Estimates from a network trained on simulations for possibly hypothetical materials (not calculations).

ML-r²SCAN run on Al5RhCu4 in P4/mmm finished: interband imaginary permittivity ε″ at 3 eV = 12.5
ML-r²SCAN run on CaLaPd2As2 in P-3m1 finished: crystallographic density Dx = 6.89 g/cm3
ML-r²SCAN run on LaTh3Ni2 in C2/m finished: spin polarization at the Fermi level = 2 %
ML-r²SCAN run on NaYSe2 in P-1 finished: crystallographic density Dx = 4.38 g/cm3